Estimated by a model fitted to DFT

| crystal | space group | case | theory | remark | result |
|---|---|---|---|---|---|
| wurtzite gallium nitride | P6_3mc | O-Mn pair (O(i)–Mn(Ga)) | estimated HSE06 | - | binding energy of the complex (neutral defects, positive if bound) 0.94 eV |
| wurtzite aluminum nitride | - | S-P pair (S(N)–P(N)) | ML-predicted HSE06 | - | binding energy of the complex (P(N)^{0} + S(N)^{+} -> (P(N)–S(N))^{+}, positive if bound) -0.05 eV |
| ZrO2 | P21/c | Cr migration by the interstitial mechanism, monoclinic, charge +6 | surrogate r²SCAN | - | migration barrier 2.05 eV |
| monoclinic HfZrO4 (HZO) | Pc | Sc-In pair (Sc(Hf)–In(Hf)), ordered alloy | estimated HSE06 | - | binding energy of the complex (In(Hf)^{0} + Sc(Hf)^{0} -> (In(Hf)–Sc(Hf))^{0}, positive if bound) 0.85 eV |
| baddeleyite-type hafnium oxide | - | N-N pair (N(i)–N(i)) | ML-predicted HSE06 | - | binding energy of the complex (E_F at the CBM, positive if bound) -1.05 eV |
| diamond cubic silicon | - | vanadium at an interstitial site neighboring Fe at an interstitial site | estimated HSE06 | - | binding energy of the complex (Fe(i)^{0} + vanadium(i)^{+} -> (Fe(i)–vanadium(i))^{+}, positive if bound) 0.66 eV |
| rutile titanium dioxide | - | interstitial Br (Br(i)) diffusion, 3+ charge state | estimated r²SCAN | - | migration barrier 1.21 eV |
| cubic diamond (carbon) | - | Sn-Na pair (Sn(C)–Na(C)) | ML-HSE06 | shallow levels aren't counted | (2+/+) CTL above the VBM 0.07 eV |
| zircon-type hafnium silicate | - | vacancy-I pair (V(O)–I(O)) | ML-estimated HSE06 | - | binding energy of the complex (neutral defects, positive if bound) 1.73 eV |
| ZnO | P63mc | Mo migration by the interstitial mechanism, wurtzite, charge +2 | ML-predicted r²SCAN | - | migration barrier 0.98 eV |
| hexagonal boron nitride | - | Cr-F pair (Cr(i)–F(N)) | ML-estimated HSE06 | - | binding energy of the complex (F(N)^{0} + Cr(i)^{+} -> (F(N)–Cr(i))^{+}, positive if bound) 1.66 eV |
| 4H-SiC | P63mc | Cl on C's site next to interstitial K | estimated HSE06 | - | binding energy of the complex (Cl(C)^{-} + K(i)^{+} + e⁻ -> (Cl(C)–K(i))^{-}, positive if bound) 1.16 eV |
| CuAu-I ordered InGaAs2 | - | Ge-Ca pair (Ge(Ga)–Ca(In)), ordered alloy | surrogate HSE06 | - | binding energy of the complex (Ca(In)^{-} + Ge(Ga)^{+} -> (Ca(In)–Ge(Ga))^{0}, positive if bound) 0.27 eV |
| A-lanthanum oxide | - | Cr-Lu pair (Cr(i)–Lu(La)) | estimated HSE06 | - | binding energy of the complex (Lu(La)^{0} + Cr(i)^{+} -> (Lu(La)–Cr(i))^{+}, positive if bound) 0.3 eV |
| rock salt titanium nitride | - | N-vacancy-assisted migration of N-site Hf | surrogate r²SCAN | - | migration barrier 3.79 eV |
| cubic Y2O3 | Ia-3 | vacancy of Y next to interstitial Mn | estimated HSE06 | shallow levels aren't counted | (3+/2+) CTL above the VBM 0.59 eV |